Machine-learning estimates, not calculations

zinc-blende SiGe, nearest-neighbor pair of a selenium atom occupying a germanium site and silver replacing a germanium atom, an ordered alloy
functional: ML-predicted HSE06
remark: shallow levels aren't counted
transition level above valence band (+1/0): 0.43 eV

monoclinic ZrO2, Ca_Zr-Te_O complex
functional: ML-predicted HSE06
binding energy evaluated at mid-gap: 0.53 eV

SiC, H_C with a neighbouring V_C, q = -1, 3C
functional: estimated r2SCAN
rate-limiting migration barrier: 3.04 eV

monoclinic HfO2 (P21/c), interstitial Na atom in the first coordination shell of a vacancy on the Hf sublattice
functional: estimated HSE06
binding energy (attraction positive) for v_Hf(0) + Na_i(+1) → v_Hf–Na_i(+1): 1.93 eV

MgO (Fm-3m), interstitial F next to interstitial Mn
functional: ML-predicted HSE06
complex binding energy for total charge -1: 0.35 eV

θ-Al2O3, Ga_O-Li_i complex
functional: estimated HSE06
pair binding energy for a Fermi level at the valence band's top: -1.53 eV

wurtzite GaN, C_i-Fe_i pair
functional: estimated HSE06
energy gain upon C_i(0) + Fe_i(0) → C_i–Fe_i(0): 1.54 eV

wurtzite ZnO (P63mc), In on Zn's site next to interstitial vanadium (V, which isn't a vacancy)
functional: ML-estimated HSE06
E_bind for neutral pair from neutral constituents (energy released on pairing): -0.35 eV

diamond, Fe substituting for C adjacent to Mg occupying one C site
functional: ML-predicted HSE06
remark: shallow levels aren't counted
+1/0 charge-state transition energy above the VBM: 1.34 eV

diamond cubic Si (Fd-3m), nearest-neighbour pair of an interstitial Fe atom and S at a site normally held by Si
functional: surrogate HSE06
stabilization energy of the pair in S_Si(+1) + Fe_i(+1) → S_Si–Fe_i(+2): 0.31 eV

zinc-blende ZnSe, complex of a Cr_i interstitial and an extra, interstitial Na atom
functional: ML-HSE06
energy gain upon Cr_i(0) + Na_i(+1) → Cr_i–Na_i(+1): 0.25 eV

zircon-type HfSiO4, nearest-neighbor pair of the Hf vacancy and Ga at a Si site
functional: surrogate HSE06
fixed-charge binding energy (q = -2): 0.46 eV

tetragonal SrTiO3 (I4/mcm), Ca on Ti's site next to N on O's site
functional: surrogate HSE06
binding energy (positive if they attract) (Ca_Ti(-2) + N_O(+2) → Ca_Ti–N_O(0)): 0.34 eV

fluorite CaF2, Ta-on-Ca substitution directly beside Ta substituting for Ca
functional: ML-HSE06
reaction energy gain for Ta_Ca(0) + Ta_Ca(0) → Ta_Ca–Ta_Ca(0): 1.4 eV

wurtzite AlN (P63mc), nearest-neighbour pair of the Re-on-Al substitution and substitutional Sc on the Al site
functional: ML-HSE06
complex binding energy, Re_Al(+3) + Sc_Al(0) → Re_Al–Sc_Al(+3): -0.07 eV

diamond-cubic Ge (Fd-3m), 1NN complex of the Ga-on-Ge substitution with Zn at a site normally held by Ge
functional: estimated HSE06
remark: shallow levels aren't counted
transition level for -1/-2 relative to the VBM: 0.27 eV

zinc-blende GaAs (F-43m), As_Ga-Cd_Ga complex
functional: ML-predicted HSE06
remark: shallow levels aren't counted
location of ε(0/-1) above the valence band edge: 1.1 eV

ZrSiO4 (I41/amd), nearest-neighbour configuration of Nb at a site normally held by Si and Se substituting for O
functional: estimated HSE06
fixed-charge binding energy (q = +2): -0.01 eV

zinc-blende ZnS, -2 state of substitutional Ti on the Zn sublattice diffusing with a Zn vacancy
functional: surrogate r2SCAN
kinetic barrier to long-range diffusion: 1.47 eV

zinc-blende GaSb (F-43m), Zn substituting for Ga beside C on the Ga site
functional: ML-predicted HSE06
binding energy (positive if they attract) (Fermi level at mid-gap): 0.32 eV

α-quartz SiO2, nearest-neighbour configuration of a single Cu interstitial and the F_O substitutional defect
functional: ML-predicted HSE06
remark: shallow levels aren't counted
transition level above valence band (+3/+2): 0.61 eV

tetragonal rutile SnO2, complex of Sb on the Sn sublattice and the Cl-on-O substitution at nearest-neighbour separation
functional: ML-estimated HSE06
binding energy (positive if they attract) (Cl_O(+1) + Sb_Sn(+1) → Cl_O–Sb_Sn(+2)): -0.61 eV

β-Si3N4, first-neighbour pair formed by one Ti atom in place of a host Si atom and Zr substituting for Si
functional: ML-predicted HSE06
remark: shallow levels aren't counted
position of the -1/-2 level above the VBM: 4.7 eV

CuAu-I ordered InGaAs2, nearest-neighbour pair of the Hf-on-In substitution and substitutional Ti on the Ga site, an ordered alloy
functional: ML-estimated HSE06
fixed-charge binding energy (q = +2): -0.25 eV

β-Ga2O3 (C2/m), interstitial O as a nearest neighbour of the V_Ga defect
functional: surrogate HSE06
pair binding energy at total charge +1: 2.24 eV

A-type La2O3, first-neighbour pair formed by I at a site normally held by O and the N_i defect
functional: ML-predicted HSE06
remark: shallow levels aren't counted
0/-2 transition level relative to the CBM (downward): 0.6 eV

ceria (CeO2), Be on Ce's site next to Cl on O's site
functional: surrogate HSE06
remark: shallow levels aren't counted
-1/-2 level relative to the VBM: 3.46 eV

zinc-blende InP, complex of substitutional Li on the In sublattice and a W atom occupying an In site
functional: ML-estimated HSE06
remark: shallow levels aren't counted
location of ε(0/-1) above the valence band edge: 1.21 eV

HfZrO4 (Pc), Mg in place of one Zr atom paired with a H atom at an interstitial site, an ordered alloy
functional: surrogate HSE06
remark: shallow levels aren't counted
ε(+2/+1) referenced to the valence band edge: 0.49 eV